{"formula": "GdCu6O8", "sg": "Fm-3m", "xc": "ML-r²SCAN", "E_form [eV per atom]": -1.21}
{"formula": "I4/mcm Ta2B(001) on I-42m Cu2CdSnS4(001)", "xc": "ML-r2SCAN+rVV10 with HSE06 band edges", "remark": "this method failed a lab check", "n-type Schottky barrier height [eV]": 0.37}
{"formula": "AgMg (110) on top of GaN (112̄0)", "xc": "ML-r2SCAN+rVV10 with HSE06 band edges", "n-type Schottky barrier height [eV]": 1.30}
{"formula": "cobalt blue (CoAl₂O₄)", "case": "(1 0 0) facet", "xc": "ML-RPBE", "O adsorption energy (RPBE) [eV]": 1.62}
{"formula": "β-Al0.75In0.25GaO3/β-Al0.5Ga1.5O3 on β-Ga2O3(010)", "xc": "an ML model of a dielectric-dependent hybrid + spin-orbit coupling", "remark": "this method failed a lab check", "VBO (β-Al₀.₇₅In₀.₂₅GaO₃ − β-Al₀.₅Ga₁.₅O₃) [eV]": -0.06}
{"formula": "Si27As4", "sg": "I-43m", "case": "(110) surface", "xc": "ML-r²SCAN", "surface energy γ [J m-2]": 1.41}
{"formula": "Sb₃₈Te₂₃Ga₁₅O₁₅Si₉ glass", "xc": "an ML model of a learned potential", "specific mass [g/cm³]": 5.16}
{"formula": "Ir(111) on W2C(111) (ζ-Fe2N structure)", "xc": "ML-r2SCAN+rVV10", "remark": "this method failed a lab check", "interface separation energy [J m-2]": 4.34}
{"formula": "Ge₉₄Ga₆ glass", "xc": "ML-r2SCAN+rVV10", "remark": "a learned potential made the glass", "gravimetric density [g/cm³]": 5.38}
{"formula": "Fm-3m Ar(110) on Fm-3m LiF(100), fit 2", "xc": "ML-r2SCAN+rVV10 with HSE06 band edges", "VBO (Ar − LiF) [eV]": -1.58}
{"formula": "Ba2ZnSb2", "sg": "Ibam", "case": "Sb vacancy", "xc": "ML-r2SCAN+rVV10 with HSE06 band edges", "remark": "further charges may be stable", "charge-state transition level (+/0) referenced to the VBM [eV]": 0.71}
{"formula": "Te₃₃As₂₇Sb₁₉Se₁₄Si₇ glass", "xc": "an ML model of a learned potential", "specific mass [g/cm³]": 5.11}
{"formula": "hafnium tantalum strontium oxide HfTa₂SrO₈", "sg": "P2", "xc": "ML-r²SCAN", "shear modulus [GPa]": 65}
{"formula": "ZrO₂-HfO₂-SiO₂ glass (36 mol% HfO₂ and 26 mol% SiO₂, balance ZrO₂)", "xc": "ML-r2SCAN+rVV10", "remark": "a learned potential made the glass", "tensile modulus [GPa]": 116}
{"formula": "Sb2TeSI2", "sg": "Pm", "xc": "ML-r2SCAN+rVV10", "effective mass of holes [m_0]": 0.94}
{"formula": "Li(110) on N-ended Ti3AlN(111) (antiperovskite structure)", "xc": "ML-r2SCAN+rVV10", "remark": "this method failed a lab check", "interface separation energy [J m-2]": 2.08}